Approximate values from a learned model for materials that may not exist:

Q: What does ML-r2SCAN+U give for Mg₃₀PbFeO₃₂ (space group Pmmm, No. 47)?
A: The gap to the next-higher conduction band in the same spin channel is 0.17 eV.